crystal, symmetry, case, functional, VBM depth below vacuum [eV]
Ge2Bi2Se5, P-3m1, (0001) surface, ML-r2SCAN+rVV10, 5.7
Rb₃AgP₂O₆F₂, P3̄m1, (0001) face, ML-r²SCAN, 4.6
Li₂AcAlO₄, I4̄2m, (103) face, ML-r²SCAN, 5.0
MnPo, F4̄3m, (110) face, ML-r2SCAN+rVV10, 5.3
Ni₅O₄S, P6₃/mmc, (0001) face, ML-r²SCAN, 5.9
In₂AlP₃, I4̄m2, (001) face, ML-r²SCAN, 5.1
Ca3(PSe4)(PO4), P-1, (001) surface, ML-r2SCAN+rVV10, 6.0
RhSi29N40, Pm, (11-1) surface, ML-r²SCAN, 5.5
NaAg₄In₅Se₁₀, I4/m, (100) face, ML-r2SCAN+rVV10, 5.4
melilite-type Ca₂MgGe₂O₇, -, (101) face, ML-r2SCAN+rVV10, 6.0
Rb7Hg4TlTe4, P-43m, (110) surface, ML-r2SCAN+rVV10, 3.5
SrGe₄O₉, C2, (100) face, ML-r²SCAN, 7.2
HfB₄O₈, C2/m, (100) face, ML-r²SCAN, 8.1
RbCdBr₃, Pnma, (102) face, ML-r²SCAN, 6.6
TlCu3MgSi2S7, Cc, (010) surface, ML-r²SCAN, 5.1
GePN3, P21, (100) surface, ML-r²SCAN, 7.7